{"compound": "NO2Ta2", "space_group": "P-6m2, No. 187", "method": "ML-r²SCAN", "remark": "without LO-TO splitting", "highest phonon wavenumber at q = 0 (without LO–TO splitting) [cm^-1]": 696}